Machine-learning estimates, not calculations

crystal & symmetry & case & functional & result \\
\hline
SiC & P63mc & Ca migration by the interstitial mechanism, 4H, charge +2 & ML-HSE06 & migration barrier 2.43 eV \\
Al2O3 & C2/m & diffusing Fe interstitials in the 0 charge state, θ-phase & surrogate r2SCAN & kinetic barrier to long-range diffusion 0.14 eV \\
HfO2 & - & 0 state of interstitially diffusing Cr, monoclinic & estimated r2SCAN & kinetic barrier to long-range diffusion 2.58 eV \\